At the ML-r²SCAN+rVV10 and r²SCAN level, KAl3Ag2Sn3Te12 in I-4, No. 82 shows a largest longitudinal piezoelectric voltage constant of 67 mV m/N.
According to ML-DFT-r2SCAN, CrSi3Ge2Pt3 in Pnnm has an interband ε_2 at 1.25 eV of 19.5.
According to ML-DFT-r2SCAN, Ca2LaPdPt2Sn3 in Amm2, No. 38 has a density of states at the Fermi level of 0.428 per eV per atom.
At the ML-r²SCAN+rVV10 level, cubic MgRh2O4(100) grown on tantalum nitride (10-10) (P-6m2) shows a minimum interfacial distance of 1.94 Å.
According to ML-r²SCAN+U, MgMn2(PO4)2Ag2 in P1, No. 1 has a magnetic transition temperature (MFA) of 36 K.
According to ML-DFT-r2SCAN, intermetallic Ba8InPd8Au5 in P4/mmm, No. 123 (remark: probably metallic, and in good metals electrons carry most of the heat) has an amorphous limit of the lattice thermal conductivity of 0.358 W/m·K.
At the ML-DFT-r2SCAN level, the calcium germanide Ca3Ge5 in Cmcm, No. 63 shows an interband ε_2 at 2 eV of 18.3.
According to ML-r²SCAN+rVV10 shifted to the HSE06 gap, K2La3Tl2CrS8 in R-3m, No. 166 has a refractive index at 589 nm (E ⊥ c) of 2.58.
According to ML-r²SCANh, Y2Sc2HgTeSe6 in Fd-3m, No. 227 has a mass density of 5.43 g/cc.
According to ML-r²SCAN + SOC, In6Ga5Ag9TeSe19 in P-1, No. 2 has a conduction-band spin splitting of 0.0 meV.
According to ML-DFT-r2SCAN, Ba4TiAs2N2 in I4122 has a volume of 27.8 Å³/atom.
At the ML-DFT-r2SCAN level, SrY2Si2S7F2 in P-1, No. 2 shows a stabilisation energy of the electron polaron of 126 meV.
At the ML-r²SCAN+rVV10 level, Cs2CdP2S6 in P2_1/c, No. 14 shows a pressure coefficient of the band gap dE_g/dP of 18 meV/GPa.
According to ML-r²SCAN+rVV10 shifted to the HSE06 gap, the thallium silver uranium selenide TlAgUSe3 in Cmcm, No. 63 has a direct-transition absorption onset at α = 10 × 10⁴ cm⁻¹ of 2.55 eV.
At the ML-DFT-r2SCAN level, intermetallic YZn3Mg2 in Cmmm, No. 65 shows a stiffness matrix element C13 of 46 GPa.
According to ML-r²SCAN+rVV10 and HSE06, Ag2TiP2S6 in C2/c has a frequency of the highest polar LO mode of 582 1/cm.
At the ML-r²SCAN+rVV10 level, In4Sn2Te7S in P1 (at 300 K) shows a median heat-carrier MFP of 18.1 nm.
According to ML-r²SCAN+U, CaTi4Mn2WO12 in P1, No. 1 has an energy offset of the next same-spin conduction band of 0.05 eV.
According to ML-DFT-r2SCAN, the barium zirconium oxide BaZr6O13 in P-1, No. 2 has a predicted band-gap deformation potential dE_g/d ln V of -1.50 eV.
At the ML-DFT-r2SCAN level, ordered Mg0.6Zn0.4SiN2 in Aem2, No. 39 shows a frequency of the uppermost LO branch as q → 0 of 1066 1/cm.
At the ML-r²SCAN+rVV10 level, the barium titanium sulfide Ba2Ti3S8 in C2/m, No. 12 shows a stiffness matrix element C66 of 3.1 GPa.
At the ML-DFT-r2SCAN level, the magnesium vanadium scandium sulfide Mg2V3ScS8 in C2/m, No. 12 shows a μ_0M of 0.222 T.
At the ML-DFT-r2SCAN level, a (10-1)-oriented surface of calcium oxide CaO2 in C2/c, No. 15 shows a predicted band gap at the surface of 3.53 eV.
At the ML-r²SCAN+rVV10 level, Si21.7La13Al3.4O49.5N12.4 glass (remark: a learned potential made the glass) shows a bond length (mean) of 2.094 Å.